1. rock salt-structured NaCl (001) covered by NiAl (110): ML-r2SCAN+rVV10 with HSE06 band edges n-type SBH 3.7 eV
2. Pt(111) on WO3(−101) (monoclinic tungsten trioxide structure): ML-r2SCAN+rVV10 with HSE06 band edges n-type SBH 0.1 eV